Estimated by a model fitted to DFT

The $\mathrm{Ti_{In}}$-$\mathrm{Ti_{In}}$ associate in CuAu-I ordered In$_{0.5}$Ga$_{0.5}$As (ordered alloy) was studied in ML-estimated HSE06, where its complex binding energy ($\mathrm{Ti_{In}}^{+1}$ + $\mathrm{Ti_{In}}^{+1}$ → ($\mathrm{Ti_{In}}$–$\mathrm{Ti_{In}}$)$^{+2}$, positive if bound) equals -0.3 eV.
Within ML-predicted HSE06, interstitial molybdenum diffusion in rhombohedral lanthanum aluminium oxide in R$\bar{3}$c (+3 charge state) is found to have a migration barrier of 2.68 eV.
A vacancy of N next to interstitial Cr in BN in F-43m was studied in ML-predicted HSE06, where its complex binding energy (neutral pair from neutral constituents, positive if bound) equals 5.02 eV.
The $\mathrm{P_{Si}}$-$\mathrm{In_{Si}}$ associate in zinc blende Si$_{0.5}$Ge$_{0.5}$ (ordered alloy) was studied in surrogate HSE06, where its complex binding energy ($\mathrm{In_{Si}}^{-1}$ + $\mathrm{P_{Si}}^{+1}$ → ($\mathrm{In_{Si}}$–$\mathrm{P_{Si}}$)$^{0}$, positive if bound) equals 0.33 eV.
The $\mathrm{O_{i}}$-$\mathrm{Sc_{Y}}$ associate in cubic yttrium sesquioxide in Ia$\bar{3}$ was studied in ML-estimated HSE06, where its complex binding energy ($\mathrm{Sc_{Y}}^{0}$ + $\mathrm{O_{i}}^{-2}$ → ($\mathrm{Sc_{Y}}$–$\mathrm{O_{i}}$)$^{-2}$, positive if bound) equals 0.08 eV.
Within ML-predicted HSE06, the $\mathrm{Cr_{i}}$-$\mathrm{O_{Mg}}$ associate in rock salt magnesium monoxide is found to have a complex binding energy (E$_F$ at the CBM, positive if bound) of 3.38 eV.
Within ML-HSE06, the $\mathrm{Mn_{i}}$-$\mathrm{Sb_{Zr}}$ associate in ZrSiO$_4$ (zirconium(IV) silicate) in I4$_1$/amd is found to have a complex binding energy ($\mathrm{Sb_{Zr}}^{-1}$ + $\mathrm{Mn_{i}}^{0}$ → ($\mathrm{Sb_{Zr}}$–$\mathrm{Mn_{i}}$)$^{-1}$, positive if bound) of 0.72 eV.
Within estimated HSE06, interstitial palladium diffusion in θ-aluminum(III) oxide in C2/m (+1 charge state) is found to have a migration barrier of 0.35 eV.
Sb on Ti's site next to Zr on Ti's site in rutile TiO2 in P42/mnm was studied in surrogate HSE06, where its complex binding energy ($\mathrm{Sb_{Ti}}^{+1}$ + $\mathrm{Zr_{Ti}}^{0}$ → ($\mathrm{Sb_{Ti}}$–$\mathrm{Zr_{Ti}}$)$^{+1}$, positive if bound) equals -0.06 eV.
The $\mathrm{I_{P}}$-$\mathrm{As_{In}}$ associate in zinc blende indium monophosphide in F$\bar{4}$3m was studied in surrogate HSE06, where its complex binding energy ($\mathrm{As_{In}}^{0}$ + $\mathrm{I_{P}}^{0}$ → ($\mathrm{As_{In}}$–$\mathrm{I_{P}}$)$^{0}$, positive if bound) equals 0.95 eV.
The $\mathrm{Li_{i}}$-$\mathrm{V_{N}}$ associate in wurtzite gallium mononitride in P6$_3$mc was studied in surrogate HSE06 (remark: shallow levels aren't counted), where its (+2/+1) thermodynamic transition level above the valence band edge equals 2.38 eV.
Within surrogate r2SCAN, Nb migration by the interstitial mechanism in In2O3 in Ia-3 (bixbyite, charge +5) is found to have a migration barrier of 1.65 eV.
The $\mathrm{Zn_{i}}$-$\mathrm{H_{i}}$ associate in B4 zinc monoxide was studied in estimated HSE06, where its complex binding energy (neutral pair from neutral constituents, positive if bound) equals -0.23 eV.
Within estimated r2SCAN, Ti migration by the vacancy mechanism in Si in Fd-3m (diamond-cubic, on Si's site, paired with a vacancy of Si, charge 0) is found to have a migration barrier of 1.75 eV.
The $\mathrm{Lu_{Hf}}$-$\mathrm{Cd_{Hf}}$ associate in HfO$_2$ (hafnium(IV) oxide) in Pca2$_1$ was studied in surrogate HSE06, where its complex binding energy (neutral pair from neutral constituents, positive if bound) equals 0.75 eV.
The $\mathrm{Ti_{Si}}$-$\mathrm{Mn_{Si}}$ associate in beta-trisilicon tetranitride was studied in ML-HSE06 (remark: shallow levels aren't counted), where its (−1/−2) thermodynamic transition level above the valence band edge equals 3.26 eV.